Properties predicted by machine learning for known or invented materials:

## CuI(110) (F-43m)/RbGeI3(110) (Pm-3m) interface
ML-r²SCAN+rVV10 results
remark: this method failed a lab check
work of separation (WoS): 0.22 J m⁻²

## SnO(001) (P4/nmm)/CsPbF3(100) (Pm-3m) interface, lattice match 2
ML-r²SCAN+rVV10 results
remark: this method failed a lab check
work of separation (WoS): 0.24 J m⁻²

## NbGa3(112) (I4/mmm)/ZnS(110) (F-43m) interface, lattice match 2
ML-r²SCAN+rVV10 results
remark: this method failed a lab check
work of separation (WoS): 0.94 J m⁻²

## ZnS(110) (F-43m)/AlAs(110) (F-43m) interface
ML-r²SCAN+rVV10 results
remark: this method failed a lab check
work of separation (WoS): 1.53 J m⁻²

## Pm-3m Ba3SnO(100) on Ia-3 Ga2O3(100)
ML-r²SCAN+rVV10 results
remark: this method failed a lab check
work of separation (WoS): 2.30 J m⁻²

## Zr(10-10) (P63/mmc)/MnPt(001) (P4/mmm) interface
ML-r²SCAN+rVV10 results
remark: this method failed a lab check
work of separation (WoS): 4.77 J m⁻²

## Rh(110) (Fm-3m)/AgAlS2(101) (I-42d) interface
ML-r²SCAN+rVV10 results
remark: this method failed a lab check
work of separation (WoS): 2.19 J m⁻²

## Li3PO4(110) (Pnma)/CaF2(111) (Fm-3m) interface, lattice match 2
ML-r²SCAN+rVV10 results
remark: this method failed a lab check
work of separation (WoS): 0.54 J m⁻²

## InBi(001) (P4/nmm)/ZnS(110) (F-43m) interface
ML-r²SCAN+rVV10 results
remark: this method failed a lab check
work of separation (WoS): 0.27 J m⁻²

## Li(100) (Im-3m)/LaSb(100) (Fm-3m) interface
ML-r²SCAN+rVV10 results
remark: this method failed a lab check
work of separation (WoS): 0.97 J m⁻²

## InGaO3(10-12) (P63/mmc)/ScAlN2(010) (Pmc21) [wurtzite (10-10)] interface, lattice match 4
ML-r²SCAN+rVV10 results
remark: this method failed a lab check
work of separation (WoS): 2.56 J m⁻²

## MoSi2(110) (I4/mmm)/In6WO12(11-20) (R-3) interface
ML-r²SCAN+rVV10 results
remark: this method failed a lab check
work of separation (WoS): 1.45 J m⁻²